Estimated by a model fitted to DFT

ML-predicted HSE06 predicts that a complex of O substituting for Al and a Be atom at an interstitial site in alpha-Al2O3 in R-3c (remark: shallow levels aren't counted) has a transition level for +3/+2 relative to the VBM of 1.98 eV.

ML-estimated HSE06 gives a vacancy on the Zr site beside Sc in place of one Zr atom in monoclinic ZrO2 (remark: shallow levels aren't counted) an energy of the -1/-2 transition above the valence band top of 2.14 eV.